## SrTi4Cd3O12 in P-1
ML-r2SCAN results
average linear thermal expansion coefficient at 300 K: 9.5 ppm/K

## KBC2O6 in C2
ML-r2SCAN, quasi-harmonic to first order results
r2SCAN-calculated average linear thermal expansivity at T = 300 K: 20.1 ppm/K

## Na2Co6Ni3BO3 in P-3m1
ML-r2SCAN+rVV10, quasi-harmonic to first order results
r2SCAN-calculated average linear thermal expansivity at T = 300 K: 12.7 ppm/K

## Sr2TaN3 in P42
ML-r2SCAN results
average linear thermal expansion coefficient at 300 K: 8.7 ppm/K

## LiZnSi2P12 in Pc
ML-r2SCAN, quasi-harmonic to first order results
r2SCAN-calculated average linear thermal expansivity at T = 300 K: 9.6 ppm/K

## LaMnBi7Se13 in R-3m
ML-r2SCAN, quasi-harmonic to first order results
r2SCAN-calculated average linear thermal expansivity at T = 300 K: 14.7 ppm/K

## Ir5B3 in I4/mcm
ML-r2SCAN, quasi-harmonic to first order results
r2SCAN-calculated average linear thermal expansivity at T = 300 K: 7.0 ppm/K

## BaLaScZrO6 in R3
ML-r2SCAN, quasi-harmonic to first order results
r2SCAN-calculated average linear thermal expansivity at T = 300 K: 8.3 ppm/K